MgBiGaB2O7 (Cmm2) by ML-r²SCAN → Debye temperature of the mean phonon frequency 933 K
K2CoF4 (C2/m) by ML-r2SCAN+U → Debye temperature of the mean phonon frequency 394 K
Ca2RhO3F (F-43m) by ML-r²SCAN → Debye temperature of the mean phonon frequency 609 K
Ba(OH)I (Pnma) by ML-r²SCAN → Debye temperature of the mean phonon frequency 931 K
NaTlO (C2/m) by ML-r2SCAN+rVV10 → Debye temperature of the mean phonon frequency 369 K
Nb9MoO25 (C2) by ML-r2SCAN+U → Debye temperature of the mean phonon frequency 708 K
La2ZnSnO6 (R-3) by ML-r²SCAN → Debye temperature of the mean phonon frequency 558 K
LiGa2TaN4 (Pc) by ML-r²SCAN → Debye temperature of the mean phonon frequency 792 K
InI3 (C2/m) by ML-r2SCAN+U+rVV10 → Debye temperature of the mean phonon frequency 160 K
Ho4Te3S4 (C2/m) by ML-r2SCAN+rVV10 → Debye temperature of the mean phonon frequency 294 K
Nd(OH)2Br (P21/m) by ML-r²SCAN → Debye temperature of the mean phonon frequency 1377 K
Cs2TaNbO6 (P1) by ML-r²SCAN → Debye temperature of the mean phonon frequency 596 K
NbSI (R3m) by ML-r2SCAN+rVV10 → Debye temperature of the mean phonon frequency 375 K
ScI3 (C2/m) by ML-r2SCAN+U+rVV10 → Debye temperature of the mean phonon frequency 205 K
Zn3GaCr8S16 (R3m) by ML-r²SCAN → Debye temperature of the mean phonon frequency 474 K
SrSbF5 (Pbcm) by ML-r²SCAN → Debye temperature of the mean phonon frequency 435 K